Surrogate-model predictions

Crystal  Theory  Remark  Work per unit area to separate the interface into two free surfaces [J m-2]
Cmmm BiTi8O7(010) on Fm-3m TiN(100)  ML-estimated r2SCAN+rVV10  -  1.78
film of Sr$_2$NBr (10$\bar{1}$4) (R$\bar{3}$m) on BN (0001) (P6$_3$/mmc)  ML-estimated r2SCAN+rVV10  -  0.33
film of Ni$_3$N (10$\bar{1}$1) (P6$_3$22) on SrZnO$_2$ (001) (Pnma)  ML-estimated r2SCAN+rVV10  this method failed a lab check: work of separation  1.92
P21/c MoO2(100) on I4/mmm XeF2(101)  ML-estimated r2SCAN+rVV10  this method failed a lab check: work of separation  2.87
P21/c Co2Al9(001) on P-6m2 WC(10-10)  ML-estimated r2SCAN+rVV10  -  4.02
film of Nb (100) (Im$\bar{3}$m) on NiAs (10$\bar{1}$1) (P6$_3$/mmc)  ML-estimated r2SCAN+rVV10  -  3.99
Cmce BaSiN2(010) on Pnma K2SO4(001)  ML-estimated r2SCAN+rVV10  -  0.79
film of LaMg$_2$ (111) (Fd$\bar{3}$m) on Ru (10$\bar{1}$0) (P6$_3$/mmc)  ML-estimated r2SCAN+rVV10  -  3.8
film of ThGe (100) (Fm$\bar{3}$m) on CrO$_2$ (100) (P4$_2$/mnm)  ML-estimated r2SCAN+rVV10  -  2.54
I41md NbAs(103) on Immm K2PtS2(011)  ML-estimated r2SCAN+rVV10  this method failed a lab check: work of separation  0.46
film of Zn (0001) (P6$_3$/mmc) on YbPd (111) (Pm$\bar{3}$m)  ML-estimated r2SCAN+rVV10  -  2.44
film of NbB (010) (Cmcm) on V$_3$B$_4$ (110) (Immm)  ML-estimated r2SCAN+rVV10  -  4.58
Pm-3m VTc(100) on P213 RhSi(100)  ML-estimated r2SCAN+rVV10  -  4.32
Pm-3m MgPd(110) on P63/mmc Ti3SiC2(10-12)  ML-estimated r2SCAN+rVV10  -  2.59
Pa-3 RuTe2(100) on P4/nmm LaOCl(001)  ML-estimated r2SCAN+rVV10  -  0.23
film of Be (10$\bar{1}$1) (P6$_3$/mmc) on Ag$_3$AsS$_3$ (11$\bar{2}$0) (R3c)  ML-estimated r2SCAN+rVV10  this method failed a lab check: work of separation  1.38